RbLaNb2O7 (space group Imma); ML-r2SCAN; high-frequency dielectric constant ε∞ (r2SCAN) 4.34
Ti2Zr4SrO13 (space group No. 146); ML-r2SCAN; electron band mass 10.5 mₑ